cubic Ca₃₅La₆C₁₀ in Fm3̄m; ML-r2SCAN; bulk resistivity at room temperature 73 micro-ohm cm
hexagonal ScRh₆SiSn₃ in P6̄; ML-PBEsol; bulk resistivity at room temperature 41.3 micro-ohm cm
V3W5Cu2 in P-1; ML-r2SCAN; bulk resistivity at room temperature 34.9 micro-ohm cm
orthorhombic Pr₂Zr₃ in Cmcm; ML-r2SCAN; bulk resistivity at room temperature 124 micro-ohm cm